* Bi(0001) on top of C-ended MoC(0001) (tungsten carbide type): ML-r²SCAN+rVV10 (remark: this method failed a lab check) ideal work of separation (W_sep) 1.63 J/m2
* CuAu(101) on top of ZrC(001) (rock salt type): ML-r²SCAN+rVV10 (remark: this method failed a lab check) ideal work of separation (W_sep) 2.21 J/m2
* Cd(0001) on top of BaO-ended BaTiO3(001) (cubic perovskite type): ML-r²SCAN+rVV10 (remark: this method failed a lab check) ideal work of separation (W_sep) 0.51 J/m2
* Re(0001) on top of LaGaO3(100) (orthorhombic perovskite type): ML-r²SCAN+rVV10 (remark: this method failed a lab check) ideal work of separation (W_sep) 1.84 J/m2
* Zr(0001) on Al2O3(11−20) (corundum structure): ML-r²SCAN+rVV10 (remark: this method failed a lab check) ideal work of separation (W_sep) 2.41 J/m2
* RuAl(110) on top of SnO2(110) (rutile type): ML-r²SCAN+rVV10 (remark: this method failed a lab check) ideal work of separation (W_sep) 1.99 J/m2
* Cu(111) on top of MoB(110) (α-MoB type): ML-r²SCAN+rVV10 (remark: this method failed a lab check) ideal work of separation (W_sep) 3.41 J/m2
* Au(001) on top of LaGaO3(010) (orthorhombic perovskite type): ML-r²SCAN+rVV10 (remark: this method failed a lab check) ideal work of separation (W_sep) 1.49 J/m2
* Ir(001) on SrF2(111) (fluorite structure): ML-r²SCAN+rVV10 (remark: this method failed a lab check) ideal work of separation (W_sep) 0.58 J/m2
* Ir(111) on top of N-ended MoN(11−20) (δ-MoN type): ML-r²SCAN+rVV10 (remark: this method failed a lab check) ideal work of separation (W_sep) 2.40 J/m2
* Pt(001) on top of Mg2SiO4(100) (olivine type): ML-r²SCAN+rVV10 (remark: this method failed a lab check) ideal work of separation (W_sep) 1.17 J/m2
* Pb(001) on top of Si-ended V3Si(111) (A15 type): ML-r²SCAN+rVV10 (remark: this method failed a lab check) ideal work of separation (W_sep) 1.81 J/m2